Estimates, from a fitted model

# ML-estimated polycrystalline Young's modulus [GPa]; ML-estimated thermal conductivity k [W/m·K]; ML-estimated volume per atom [Å³]; ML-estimated Debye temperature θ_D [kelvin]
Ge2Tm2Mg, 140, 16.2, 22, 330
Ge2Ho2Zn, 144, 15.1, 21, 324
Fd-3m TiNi2, 235, 12.8, 12.4, 444
BaRhF4, 54, 1.43, 15.9, 264
Ru0.43Au0.57, 176, 28.4, 15.5, 251
Fm-3m Fe0.983Ni1.8464Si0.1606Mn0.009, 203, 36.2, 11.4, 430
Mg2InSbN4, 163, 17.1, 13.8, 493
ScGa3C3, 279, 11.3, 12.3, 602
Sc57Ti13, 82, 13.8, 23, 351
GaFe3P, 236, 6.7, 12.1, 460
C0.9506O0.0294Ta, 499, 49.8, 11.0, 587
Ti2SnSi, 164, 16.2, 17.5, 415
NiSb3Sc, 108, 15.1, 22, 264
HoCa10V2, 25.4, 4.09, 37, 209
Zr0.91Hf0.09C, 401, 28.6, 13.2, 684
Gd5In5Ga12Fe4Si6, 122, 12.3, 18.4, 304